# Approximate values from a learned model for materials that may not exist

ML-r2SCAN meta-GGA predicts that Ba2H3Br (space group P-3m1) (at 300 K) has a median velocity of the phonons responsible for heat conduction of 1.7 km s⁻¹.

ML-r2SCAN+rVV10 gives InMg2AgO4 (space group I-42m) (T/K = 300) a median velocity of the phonons responsible for heat conduction of 2.5 km s⁻¹.

ML-r2SCAN+U predicts that RbSr2InRh2F12 (space group P312) (at 300 K) has a median velocity of the phonons responsible for heat conduction of 1.7 km s⁻¹.

ML-r2SCAN+rVV10 predicts that Tl4P2S7 (space group C2/c) (T/K = 300) has a median velocity of the phonons responsible for heat conduction of 1.15 km s⁻¹.

ML-r2SCAN meta-GGA predicts that Sn2PtFeNb2 (space group I-42d) (T/K = 300) has a median velocity of the phonons responsible for heat conduction of 2.6 km s⁻¹.

ML-r2SCAN meta-GGA predicts that In2Al2Ca3N6 (space group P63/m) (T/K = 300) has a median velocity of the phonons responsible for heat conduction of 3.5 km s⁻¹.

ML-r2SCAN+rVV10 gives KN3S2 (space group P-3m1) (T/K = 300) a median velocity of the phonons responsible for heat conduction of 2.0 km s⁻¹.

ML-r2SCAN+U gives FeCoO3 (space group R-3) (T/K = 300) a median velocity of the phonons responsible for heat conduction of 4.2 km s⁻¹.

ML-r2SCAN meta-GGA predicts that La2MgO4 (space group Imma) (T/K = 300) has a median velocity of the phonons responsible for heat conduction of 2.8 km s⁻¹.

ML-r2SCAN meta-GGA predicts that Cd2Si3S8 (space group C2/m) (at 300 K) has a median velocity of the phonons responsible for heat conduction of 2.6 km s⁻¹.

ML-r2SCAN+U gives GaRuO4 (space group I41md) (at 300 K) a median velocity of the phonons responsible for heat conduction of 3.8 km s⁻¹.

ML-r2SCAN meta-GGA gives ScBa3SbN2 (space group P63/m) (T/K = 300) a median velocity of the phonons responsible for heat conduction of 1.9 km s⁻¹.

ML-r2SCAN meta-GGA gives Cs2TcI6 (space group P-3m1) (at 300 K) a median velocity of the phonons responsible for heat conduction of 1.09 km s⁻¹.

ML-r2SCAN+U predicts that LaTmTeO6 (space group P1) (at 300 K) has a median velocity of the phonons responsible for heat conduction of 2.7 km s⁻¹.

ML-r2SCAN meta-GGA gives MgSi2As3 (space group Imm2) (T/K = 300) a median velocity of the phonons responsible for heat conduction of 2.6 km s⁻¹.

ML-r2SCAN+rVV10 gives Rb3SbS3 (space group P213) (T/K = 300) a median velocity of the phonons responsible for heat conduction of 1.4 km s⁻¹.

ML-r2SCAN+rVV10 gives SnBi12O19 (space group R3) (T/K = 300) a median velocity of the phonons responsible for heat conduction of 1.5 km s⁻¹.

ML-r2SCAN+rVV10 predicts that CaRhTeO6 (space group P-31c) (at 300 K) has a median velocity of the phonons responsible for heat conduction of 3.1 km s⁻¹.

ML-r2SCAN+rVV10 predicts that ScBi3S6 (space group R3m) (T/K = 300) has a median velocity of the phonons responsible for heat conduction of 1.8 km s⁻¹.

ML-r2SCAN meta-GGA predicts that Ti4Y2O11 (space group P1) (T/K = 300) has a median velocity of the phonons responsible for heat conduction of 3.5 km s⁻¹.

ML-r2SCAN meta-GGA predicts that HfAgH5 (space group C2/c) (T/K = 300) has a median velocity of the phonons responsible for heat conduction of 2.0 km s⁻¹.

ML-r2SCAN meta-GGA predicts that CuCe3GeS7 (space group P63) (T/K = 300) has a median velocity of the phonons responsible for heat conduction of 2.4 km s⁻¹.

ML-r2SCAN+rVV10 gives Sr3Sb4 (space group Fdd2) (T/K = 300) a median velocity of the phonons responsible for heat conduction of 1.8 km s⁻¹.

ML-r2SCAN meta-GGA gives Cu2CaSiS4 (space group I-42m) (at 300 K) a median velocity of the phonons responsible for heat conduction of 2.4 km s⁻¹.